compound, functional, remark, ρ [g/cm3]
"amorphous Fe-Sc-Si (10 at.% Sc and 6 at.% Si, balance Fe)", ML-r2SCAN meta-GGA, a learned potential made the glass, 6.8
"amorphous Te-In (22 at.% In, balance Te)", ML-r²SCAN+rVV10, a learned potential made the glass, 5.8
amorphous zinc zirconium oxide (Zn0.53Zr0.47O1.47), ML-r²SCAN+rVV10, a learned potential made the glass, 5.5
amorphous gallium tin oxide (Ga0.55Sn0.45O1.725), ML-r²SCAN+rVV10, a learned potential made the glass, 6.0
amorphous Ge-Y-O (cation ratio Ge:Y = 93:7), ML-r²SCAN+rVV10, a learned potential made the glass, 3.8
amorphous Hf-Sc-O (cation ratio Hf:Sc = 77:23), ML-r²SCAN+rVV10, a learned potential made the glass, 8.4
amorphous Si55B45 oxynitride with 5% N, ML-r²SCAN+rVV10, a learned potential made the glass, 2.1
"amorphous SiHfYON (31.3 at.% Si, 1.7 at.% Hf, 1 at.% Y, 62.6 at.% O and 3.3 at.% N)", ML-r²SCAN+rVV10, a learned potential made the glass, 2.6